Values estimated by a neural network for materials that may not exist (not first-principles results)

ML-r²SCAN predicts that As solute in Ti at 550 K has a grain boundary segregation free energy of -0.5 eV.
ML-GGA-PBEsol predicts that Cr6TeSe2S12 (P-31m, No. 162) has a ρ(300 K) of 109 μΩ cm.